Estimates from a network trained on simulations:

According to ML-r²SCAN, amorphous Si49Ti43Sc8 oxide (remark: a learned potential made the glass) has a ΔE_f of -2.99 eV atom⁻¹. According to ML-r²SCAN, amorphous Au58Si32Sc10 oxide (remark: a learned potential made the glass) has a ΔE_f of -2.04 eV atom⁻¹. At the ML-r2SCAN+D3 level, amorphous Ge17Te31Y7Se45 (remark: a learned potential made the glass) shows a ΔE_f of -0.18 eV atom⁻¹. According to ML-r2SCAN+D3, a-Si13Ge6S81 (remark: a learned potential made the glass) has a ΔE_f of -0.26 eV atom⁻¹.